crystal	symmetry	system	method	remark	result
triclinic YSi3Sb3S12	P-1, No. 2	(0 1 0) face	ML-DFT (r2SCAN)	-	ionization energy 6.44 eV
junction between InxGa1−xSb (x = 0.5) and In0.4375Ga0.5625As0.0625P0.4375Sb0.5 grown on InP(110)	-	-	ML-HSE06 + SOC	this method failed a lab check	electron barrier from the first layer into the second 0.09 eV
monoclinic Sr2CoWO6 (strontium cobalt tungstate)	C2/m, No. 12	-	ML-r2SCAN+U and PBEsol+U	-	electronic permittivity 5.24
junction between Al0.6875Ga0.3125As0.75Sb0.25 and GaAs grown on ZnSe(110)	-	-	ML-HSE06 + SOC	this method failed a lab check	electron barrier from the first layer into the second -0.07 eV
InGaO3 (0001) deposited on Au2O3 (010)	-	-	ML-r2SCAN+rVV10 with HSE06 band edges	-	valence offset (film less substrate) -0.98 eV
NbIr (110) deposited on MgSb2O6 (101)	-	-	ML-r2SCAN+rVV10 with HSE06 band edges	this method failed a lab check	electron barrier -0.08 eV
crystalline Ir3Ru/a-Al2O3	-	-	ML-DFT (r2SCAN)	a learned potential made the glass; this method failed a lab check	effective work function 5.26 eV
orthorhombic RaZn2O3	Immm, No. 71	(0 1 1) face	ML-DFT (r2SCAN)	-	ionization energy 3.11 eV
monoclinic SbBi3Se6	P2_1/m, No. 11	(1 0 2) face	ML-r2SCAN+rVV10	-	surface energy 0.31 J/m²
Mg12CuIn3	I4/m	-	ML-DFT (r2SCAN)	-	shear modulus 19.4 GPa
Sc4HRu2Cu	Immm	-	ML-DFT (r2SCAN)	-	bulk modulus 121 GPa
amorphous Zn45In10Te45	-	-	ML-r2SCAN+rVV10	a learned potential made the glass	density 5.62 g/cm³
MgInSbTe	Cmmm	(110) surface	ML-r2SCAN+rVV10	-	ionization energy 5.04 eV
RuAl (110) on top of Ta-ended TaB2 (0001) (aluminium diboride type)	-	-	ML-r2SCAN+rVV10	this method failed a lab check	work of separation 5.38 J/m²
amorphous Si49As19Se12Te20	-	-	ML-r2SCAN+rVV10	a learned potential made the glass	density 3.79 g/cm³
rhombohedral Ba2IrPt9	R-3m, No. 166	-	ML-DFT (r2SCAN)	-	estimated band gap 0.00 eV
Bi4B3	C2/c	neutral B vacancy, B-rich	ML-DFT (r2SCAN)	-	formation energy 1.19 eV
orthorhombic RbTlSnS3	Cmcm, No. 63	-	ML-r2SCAN+rVV10	-	hole mass 1.02 m_e
orthorhombic Sc2Ir	Pnma, No. 62	(0 0 1) face	ML-DFT (PBEsol)	-	surface energy 1.41 J/m²
tetragonal TiPd5Sn	P4/mbm, No. 127	(2 0 1) face	ML-RPBE	-	adsorption energy of H by RPBE -0.46 eV
β-Al0.75Ga1.25O3/β-Al1.5In0.5O3 on β-Al0.5Ga1.5O3(010)	-	-	an ML model of a dielectric-dependent hybrid + SOC	this method failed a lab check	electron barrier from the first layer into the second -0.04 eV
PdTe2/PtSe2 monolayer	-	-	ML-r2SCAN+rVV10	-	unrelaxed work of separation 0.31 J/m²
MgCd8Zn23Te32	P-42m	-	ML-r2SCAN+rVV10, without spin-orbit coupling, over all directions	-	electron effective mass 0.128 electron masses
cubic Cs2TlCrBr6	Fm-3m, No. 225	-	ML-hybrid DFT (HSE06)	-	estimated band gap 2.43 eV
tetragonal Zn2Eu	I4/mmm, No. 139	-	ML-DFT (r2SCAN)	-	bulk modulus 45.1 GPa
tetragonal Ba2CuNiO4	P4/mmm, No. 123	O_{i} diffusion, ion charge: -2, path: the easiest	ML-HSE06 on a learned potential's paths	-	migration barrier 1.20 eV
monoclinic Rb9NaCu2O6	C2/m, No. 12	-	ML-DFT (r2SCAN)	-	electron effective mass 0.70 electron masses
rhombohedral InAlSb2	R3m, No. 160	V_{Al} center	ML-r2SCAN with HSE06 band edges	further charges may be stable	transition level above valence band (+1/0) 0.16 eV
amorphous 72.8TeO2–18.5TiO2–6.2GeO2–2.6La2O3 (mol%)	-	-	ML-DFT (r2SCAN)	a learned potential made the glass	static dielectric constant 22.1
Zr6Fe2Ag	Immm	-	ML-DFT (r2SCAN)	-	plasma frequency 1.89 eV
hexagonal Zr3Ta3Si2B	P-62m, No. 189	-	ML-DFT (r2SCAN)	-	bulk modulus 177 GPa
amorphous In62Mg18Sn16Zn4 oxide	-	-	ML-r2SCAN+rVV10	a learned potential made the glass	formation energy -1.93 eV/atom